ML-r²SCAN predicts that BeAlBO4 (Pc) (at 300 K) has an isotopically pure lattice thermal conductivity of 50 W/(m K).
ML-r2SCAN+rVV10 predicts that ordered AgIn₀.₅Ga₀.₅TeSe (C2) has a mean κ_lat at 300 K with no phonon–isotope scattering (r2SCAN phonon BTE) of 0.61 W/(m K).
ML-r2SCAN+rVV10 gives AgIn₅Te₈ (P4̄2m) a mean κ_lat at 300 K with no phonon–isotope scattering (r2SCAN phonon BTE) of 1.79 W/(m K).
ML-r²SCAN gives SiTeO₅ (Pna2₁) (300 K) an isotopically pure lattice thermal conductivity of 7.3 W/(m K).
ML-r²SCAN gives Tl₄Mo₅O₁₇ (C2) a mean κ_lat at 300 K with no phonon–isotope scattering (r2SCAN phonon BTE) of 0.54 W/(m K).
ML-r²SCAN gives SrTiGe2O7 (C2) (at 300 K) an isotopically pure lattice thermal conductivity of 3.4 W/(m K).
ML-r²SCAN gives Ba6Hf4Mg2GePt3O24 (P21) (at 300 K) an isotopically pure lattice thermal conductivity of 2.65 W/(m K).
ML-r2SCAN+rVV10 predicts that AgCd₂AlSe₄ (I4̄2m) has a mean κ_lat at 300 K with no phonon–isotope scattering (r2SCAN phonon BTE) of 1.46 W/(m K).
ML-r²SCAN gives ErVO₄ (I4₁/amd) a mean κ_lat at 300 K with no phonon–isotope scattering (r2SCAN phonon BTE) of 7.9 W/(m K).
ML-r²SCAN gives Dy6IrO12 (R-3) (at 300 K) an isotopically pure lattice thermal conductivity of 4.7 W/(m K).
ML-r²SCAN gives C₁₆H₂₈O₂S₂Si₄ (P1̄) (300 K) an isotopically pure lattice thermal conductivity of 1.51 W/(m K).
ML-r²SCAN predicts that Rb₂LiGa₃P₂HF₇ (P1̄) (300 K) has an isotopically pure lattice thermal conductivity of 1.07 W/(m K).
ML-r²SCAN predicts that LaVSe₄ (Pc) (300 K) has an isotopically pure lattice thermal conductivity of 0.69 W/(m K).
ML-r²SCAN predicts that EuBi₂O₄Cl (P4/mmm) (300 K) has an isotopically pure lattice thermal conductivity of 7.1 W/(m K).
ML-r2SCAN+U predicts that InAlSnO₅ (P2/m) (300 K) has an isotopically pure lattice thermal conductivity of 14.8 W/(m K).
ML-r²SCAN gives Dy₂TeS₂ (Immm) a mean κ_lat at 300 K with no phonon–isotope scattering (r2SCAN phonon BTE) of 4.2 W/(m K).
ML-r2SCAN+rVV10 predicts that NaMnAs (P4/nmm) (300 K) has an isotopically pure lattice thermal conductivity of 5.0 W/(m K).
ML-r²SCAN predicts that As (Ia3̄) (300 K) has an isotopically pure lattice thermal conductivity of 5.0 W/(m K).
ML-r²SCAN gives AgCuF4 (C2/c) (at 300 K) an isotopically pure lattice thermal conductivity of 2.02 W/(m K).
ML-r2SCAN+rVV10 gives Pb₂SI₂ (P3̄m1) a mean κ_lat at 300 K with no phonon–isotope scattering (r2SCAN phonon BTE) of 0.86 W/(m K).
ML-r2SCAN+rVV10 gives BaCdS₂ (P4̄m2) (temperature: 300) a mean κ_lat at 300 K with no phonon–isotope scattering (r2SCAN phonon BTE) of 2.30 W/(m K).
ML-r²SCAN predicts that RhSi3P3 (P1) (at 300 K) has an isotopically pure lattice thermal conductivity of 33 W/(m K).
ML-r²SCAN predicts that Li5Ti5Sb2P3Ir5 (P-1) (temperature: 300) has a mean κ_lat at 300 K with no phonon–isotope scattering (r2SCAN phonon BTE) of 4.4 W/(m K).
ML-r2SCAN+U predicts that CaCdSn2O6 (P42mc) (at 300 K) has an isotopically pure lattice thermal conductivity of 6.5 W/(m K).